Rough figures, taken from calculations and perturbed at random

Calculations on the P–vacancy complex (P_S–V_Mo) in molybdenite (MoS₂) [P6₃/mmc, #194] with approximate DFT-HSE06 (remark: P_S–v_Mo can rearrange into a lower defect) yield a binding energy (P_S⁻ + V_Mo⁻ -> (P_S–V_Mo)²⁻, positive means attraction) of 1.19 eV. With approximate DFT-HSE06, we obtain for the S–Y complex (S_O–Y_Hf) in monoclinic HfO₂ [P2₁/c, #14] (remark: a level of S_O–Y_Hf may be missing) a binding energy (S_O⁰ + Y_Hf⁻ -> (S_O–Y_Hf)⁻, positive means attraction) of 0.73 eV. Calculations on the Ga–Ga complex (Ga_Si–Ga_Si) in zinc blende SiGe (ordered alloy structure) with approximate DFT-HSE06 yield a binding energy (Ga_Si⁻ + Ga_Si⁻ + h⁺ -> (Ga_Si–Ga_Si)⁻, positive means attraction) of -0.51 eV. Calculations on the Ca–F complex (Ca_Ga–F_N) in Ga1 N1 with approximate DFT-HSE06 yield a binding energy (Ca_Ga⁻ + F_N⁰ -> (Ca_Ga–F_N)⁻, positive means attraction) of 0.54 eV. With approximate DFT-HSE06, we obtain for the Hf–vacancy complex (Hf_Al–V_O) in sapphire (Al₂O₃) a binding energy (Hf_Al⁺ + V_O⁺ -> (Hf_Al–V_O)²⁺, positive means attraction) of -0.99 eV. With approximate DFT-HSE06, we obtain for Si on Ga's site next to Sn on Ga's site in zinc-blende GaAs [F-43m] a binding energy (neutral defects, positive means attraction) of -0.28 eV. With approximate DFT-HSE06, we obtain for the N–H complex (N_O–Hᵢ) in hexagonal La₂O₃ [P-3m1, #164] (remark: the host may rearrange around N_O–H_i(+2); the host may rearrange around N_O(+1)) a binding energy (N_O⁺ + Hᵢ⁺ -> (N_O–Hᵢ)²⁺, positive means attraction) of 0.19 eV. Calculations on the Fe–N complex (Fe_Ga–N_O) in β-Ga₂O₃ [C2/m, #12] with approximate DFT-HSE06 yield a binding energy (Fermi energy at mid-gap, positive means attraction) of -0.38 eV. Calculations on the Na–Zn complex (Na_Zn–Znᵢ) in O1 Zn1 with approximate DFT-HSE06 (remark: Na_Zn–Zn_i(+1) has rearranged away from the named sites; a level of Na_Zn may be missing) yield a binding energy (Fermi energy at mid-gap, positive means attraction) of 2.52 eV. Calculations on the Zr–Cu complex (Zr_Si–Cuᵢ) in α-quartz SiO₂ [P3₂21, #154] with approximate DFT-HSE06 (remark: the host may rearrange around Zr_Si–Cu_i(-1); the host may rearrange around Cu_i(-1)) yield a binding energy (Zr_Si⁰ + Cuᵢ⁻ -> (Zr_Si–Cuᵢ)⁻, positive means attraction) of 0.58 eV. Calculations on C on O's site next to interstitial H in bixbyite In2O3 [Ia-3] with approximate DFT-HSE06 yield a binding energy (C_O²⁺ + Hᵢ⁺ + 2 e⁻ -> (C_O–Hᵢ)⁺, positive means attraction) of 0.47 eV. With approximate DFT-HSE06, we obtain for the vacancy–H complex (V_Se–Hᵢ) in Se1 Zn1 a binding energy (V_Se⁰ + Hᵢ⁺ -> (V_Se–Hᵢ)⁺, positive means attraction) of 2.51 eV. With approximate DFT-HSE06, we obtain for the Se–Zn complex (Se_Si–Zn_Si) in Si a binding energy (neutral defects, positive means attraction) of 3.01 eV. Calculations on the F–F complex (F_O–Fᵢ) in monoclinic ZrO₂ with approximate DFT-HSE06 (remark: F_O–F_i can rearrange into a lower defect; the host may rearrange around F_i(0); F_i can rearrange into a lower defect) yield a binding energy (neutral defects, positive means attraction) of 4.97 eV. Calculations on the Ge–Ti complex (Ge_Al–Ti_Al) in Al1 N1 with approximate DFT-HSE06 yield a binding energy (Ge_Al⁺ + Ti_Al⁰ -> (Ge_Al–Ti_Al)⁺, positive means attraction) of -0.06 eV. Calculations on the In–Sb complex (In_Ge–Sb_Ge) in Ge with approximate DFT-HSE06 yield a binding energy (In_Ge⁻ + Sb_Ge⁺ -> (In_Ge–Sb_Ge)⁰, positive means attraction) of 0.5 eV. With approximate DFT-HSE06, we obtain for O on N's site next to a vacancy of B in h-BN [P63/mmc] (remark: v_B can rearrange into a lower defect) a binding energy (O_N⁺ + V_B²⁻ -> (O_N–V_B)⁻, positive means attraction) of 5.26 eV. With approximate DFT-HSE06, we obtain for a vacancy of S next to a vacancy of S in 2H-WS2 [P63/mmc] a binding energy (neutral defects, positive means attraction) of 0.23 eV. With approximate DFT-HSE06, we obtain for the C–P complex (C_N–P_Si) in β-Si₃N₄ a binding energy (C_N⁻ + P_Si⁻ -> (C_N–P_Si)²⁻, positive means attraction) of -0.33 eV. Calculations on the Ga–vacancy complex (Ga_Sn–V_Sn) in α-SnO [P4/nmm, #129] with approximate DFT-HSE06 yield a binding energy (Fermi energy at mid-gap, positive means attraction) of 0.93 eV. Calculations on the Nb–Zn complex (Nb_Sn–Zn_Sn) in rutile SnO₂ with approximate DFT-HSE06 yield a binding energy (Nb_Sn⁺ + Zn_Sn²⁻ -> (Nb_Sn–Zn_Sn)⁻, positive means attraction) of 1.71 eV. Calculations on interstitial H next to interstitial H in tetragonal SrTiO3 [I4/mcm] with approximate DFT-HSE06 (remark: sensitive to the host's soft mode; the perfect host can distort, which the reference lacks) yield a binding energy (neutral defects, positive means attraction) of 0.11 eV. With approximate DFT-HSE06, we obtain for the F–vacancy complex (F_O–V_Zr) in monoclinic Hf1 O4 Zr1 [Pc, #7] (ordered alloy structure) (remark: the host may rearrange around F_O–v_Zr(0); F_O–v_Zr can rearrange into a lower defect; the host may rearrange around v_Zr(-1); v_Zr can rearrange into a lower defect) a binding energy (F_O⁺ + V_Zr⁻ -> (F_O–V_Zr)⁰, positive means attraction) of 1.21 eV. Calculations on a silicon divacancy (V_Si–V_Si) in 4H-SiC with approximate DFT-HSE06 (remark: v_Si–v_Si(-3) can rearrange into a lower defect; the host may rearrange around v_Si–v_Si(-3); v_Si can rearrange into a lower defect) yield a binding energy (V_Si²⁻ + V_Si⁻ -> (V_Si–V_Si)³⁻, positive means attraction) of -0.68 eV. With approximate DFT-HSE06, we obtain for the Al–N complex (Al_Ga–N_O) in monoclinic Ga1 In1 O4 Zn1 [P2/m, #10] (ordered alloy structure) a binding energy (Al_Ga⁰ + N_O⁻ -> (Al_Ga–N_O)⁻, positive means attraction) of -0.31 eV. With approximate DFT-HSE06, we obtain for the Mg–Mg complex (Mg_In–Mg_In) in In1 P1 a binding energy (Mg_In⁻ + Mg_In⁻ -> (Mg_In–Mg_In)²⁻, positive means attraction) of -0.09 eV. Calculations on the Al–Ge complex (Al_Y–Ge_Y) in cubic Y₂O₃ with approximate DFT-HSE06 yield a binding energy (Al_Y⁺ + Ge_Y⁺ -> (Al_Y–Ge_Y)²⁺, positive means attraction) of 0.59 eV. With approximate DFT-HSE06, we obtain for the Zn–Zn complex (Zn_Ga–Zn_Ga) in Ga1 P1 a binding energy (Zn_Ga⁻ + Zn_Ga⁻ -> (Zn_Ga–Zn_Ga)²⁻, positive means attraction) of -0.04 eV. Calculations on Mg on C's site next to a vacancy of C in C [Fd-3m] with approximate DFT-HSE06 (remark: Mg_C–v_C(-4) may not be converged) yield a binding energy (Mg_C²⁻ + V_C²⁻ -> (Mg_C–V_C)⁴⁻, positive means attraction) of 6.17 eV. Calculations on the La–O complex (La_Ca–O_F) in cubic Ca1 F2 [Fm-3m, #225] with approximate DFT-HSE06 (remark: the host may rearrange around La_Ca–O_F(-2); the host may rearrange around La_Ca(-1)) yield a binding energy (La_Ca⁻ + O_F⁻ -> (La_Ca–O_F)²⁻, positive means attraction) of -0.15 eV. Calculations on the Be–vacancy complex (Be_Ga–V_Sb) in Ga1 Sb1 with approximate DFT-HSE06 (remark: the host may rearrange around Be_Ga–v_Sb(-2); v_Sb(-1) can rearrange into a lower defect; v_Sb can rearrange into a lower defect) yield a binding energy (Be_Ga⁻ + V_Sb⁻ -> (Be_Ga–V_Sb)²⁻, positive means attraction) of 0 eV. Calculations on the Mo–O complex (Mo_W–O_Se) in 2H-WSe₂ [P6₃/mmc, #194] with approximate DFT-HSE06 yield a binding energy (Fermi energy at the conduction band edge, positive means attraction) of -0.01 eV.